Properties predicted by machine learning for known or invented materials (not calculations)

amorphous In57Si31Zn12 oxide
functional: ML-r2SCAN+rVV10
remark: a learned potential made the glass
energy of formation from the elements: -2.17 eV per atom

amorphous As0.25Sb0.15B0.06Te0.54
functional: ML-r2SCAN+rVV10
remark: a learned potential made the glass
energy of formation from the elements: 0.06 eV per atom

Fe0.52Ni0.3Zr0.15Al0.03 glass
functional: ML-r2SCAN
remark: a learned potential made the glass
energy of formation from the elements: -0.04 eV per atom

amorphous Zr0.56H0.44 (density 2.521 g/cm³)
functional: ML-r2SCAN+rVV10
remark: a learned potential made the glass
energy of formation from the elements: -0.29 eV per atom

amorphous Si86Al14 oxynitride with 44% N
functional: ML-r2SCAN+rVV10
remark: a learned potential made the glass
energy of formation from the elements: -2.05 eV per atom

Fe0.68Co0.11B0.08P0.13 glass
functional: ML-r2SCAN
remark: a learned potential made the glass
energy of formation from the elements: -0.06 eV per atom

amorphous Te0.56Al0.31Ba0.13O1.715
functional: ML-r2SCAN+rVV10
remark: a learned potential made the glass
energy of formation from the elements: -1.95 eV per atom

amorphous Si0.42Al0.26Ge0.16Nb0.16O1.95
functional: ML-r2SCAN+rVV10
remark: a learned potential made the glass
energy of formation from the elements: -2.78 eV per atom

amorphous Ge34Sb30Sn19Zn17 oxide
functional: ML-r2SCAN+rVV10
remark: a learned potential made the glass
energy of formation from the elements: -1.63 eV per atom

amorphous Ta0.83In0.17O2.33
functional: ML-r2SCAN+rVV10
remark: a learned potential made the glass
energy of formation from the elements: -2.88 eV per atom

amorphous Hf50Fe36Zr14 oxide
functional: ML-r2SCAN+rVV10
remark: a learned potential made the glass
energy of formation from the elements: -3.24 eV per atom

Ni0.58Y0.27B0.15 glass
functional: ML-r2SCAN
remark: a learned potential made the glass
energy of formation from the elements: -0.31 eV per atom